compound	space group	theory	free-carrier plasma frequency [eV]
BaAuAlSn<sub>2</sub> intermetallic	I4mm, no. 107	ML-DFT-r2SCAN	4.99
calcium platinum gold silicide Ca<sub>2</sub>Pt<sub>3</sub>AuSi<sub>4</sub>	P-4m2, no. 115	ML-DFT-r2SCAN	5.00
Ti<sub>8</sub>Ta<sub>24</sub>CuHg<sub>7</sub> intermetallic	P4mm, no. 99	ML-DFT-r2SCAN	3.34
AgSi5Al6	C2/m	ML-DFT-r2SCAN	5.13
indium tin sulfide In<sub>3</sub>SnS<sub>6</sub>	R3, no. 146	ML-r2SCAN+rVV10	1.68
LaY2Ba2C2N3	I4/mmm	ML-DFT-r2SCAN	2.39
VFeCo<sub>4</sub>Ga<sub>2</sub> intermetallic	R-3m, no. 166	ML-DFT-r2SCAN	2.73
Y<sub>6</sub>PdZn<sub>3</sub> intermetallic	P2<sub>1</sub>/m, no. 11	ML-DFT-r2SCAN	1.60
ZrPd<sub>12</sub>Sn<sub>3</sub> intermetallic	P-3m1, no. 164	ML-DFT-r2SCAN	2.67
manganese oxide Mn<sub>5</sub>O	C2/c, no. 15	ML-DFT-r2SCAN	2.55
LaCuAu11	C2/m	ML-DFT-r2SCAN	4.59
MgNbSc<sub>6</sub> intermetallic	Pc, no. 7	ML-DFT-r2SCAN	1.41